Q: What does ML-r2SCAN meta-GGA give for CoBaF$_{4}$(1 0 0) surface (space group I4/mcm, tetragonal)?
A: The specific surface energy is 0.4 J/m².

Q: What does ML-r2SCAN meta-GGA give for the (001) surface of Y2ZrMoC3 (space group C2/m)?
A: The specific surface energy is 1.7 J/m².

Task: estimate the ML-r2SCAN meta-GGA result for the (001) surface of BaSrCu2S3 (space group I4mm).
Answer: specific surface energy 0.5 J/m²

Q: What does ML-r2SCAN meta-GGA give for Li$_{8}$TaNb$_{7}$O$_{24}$(0 1 1) surface (space group P$\bar{1}$, triclinic)?
A: The specific surface energy is 0.9 J/m².

Q: What does ML-r²SCAN+rVV10 give for the (011) surface of Si2P2S6 (space group P21/c)?
A: The specific surface energy is 0.2 J/m².

Q: What does ML-r2SCAN meta-GGA give for Ru$_{2}$AlSn(20$\bar{2}$1) surface (space group P$\bar{3}$, trigonal)?
A: The specific surface energy is 1.9 J/m².

Q: What does ML-r2SCAN meta-GGA give for Pd$_{2}$MnIn(1 1 1) surface (space group Fm$\bar{3}$m, cubic)?
A: The specific surface energy is 1.5 J/m².

Q: What does ML-r²SCAN+rVV10 give for KAl$_{2}$In$_{14}$Ga$_{2}$PSe$_{18}$(1 1 2) surface (space group P$\bar{4}$m2, tetragonal)?
A: The specific surface energy is 0.5 J/m².

Q: What does ML-r²SCAN+rVV10 give for Tl$_{4}$RhSbCl$_{12}$(2 0 1) surface (space group P4/mmm, tetragonal)?
A: The specific surface energy is 0.2 J/m².

Task: estimate the ML-r2SCAN meta-GGA result for the (001) surface of Cr2Ge (space group Pmmn).
Answer: specific surface energy 1.3 J/m²

Q: What does ML-r2SCAN meta-GGA give for Au$_{3}$Cd(1 1 1) surface (space group Pm$\bar{3}$m, cubic)?
A: The specific surface energy is 0.8 J/m².

Q: What does ML-r²SCAN+rVV10 give for Y$_{3}$N$_{2}$(10$\bar{1}$4) surface (space group R$\bar{3}$c, rhombohedral)?
A: The specific surface energy is 1.4 J/m².